Estimated by a model fitted to DFT

[ML-predicted r2SCAN] HfO2 [P21/c], In hopping via vacancies, monoclinic, on Hf's site, paired with a vacancy of Hf, charge -5: migration barrier = 2.32 eV
[ML-predicted HSE06] sapphire (Al2O3), nearest-neighbour pair of the Al monovacancy and the Ni_i defect: E_B (neutral) = 8.25 eV
[estimated HSE06] wurtzite GaN, Sb at a site normally held by Ga in the first coordination shell of Sn substituting for Ga: binding energy of the neutral pair = -0.35 eV
[ML-estimated HSE06] 4H-SiC, Zn in place of one C atom next to interstitial H (remark: shallow levels aren't counted): ε(+1/0) − E_V = 0.68 eV
[ML-predicted HSE06] zinc-blende GaAs, first-neighbour pair formed by the V_Ga defect and the Br_As substitutional defect (remark: shallow levels aren't counted): 0/-1 level relative to the VBM = 0.26 eV
[ML-HSE06] diamond cubic Si, interstitial Si atom next to Ag at a site normally held by Si: stabilization energy of the pair in Ag_Si(0) + Si_i(0) → Ag_Si–Si_i(0) = 3.09 eV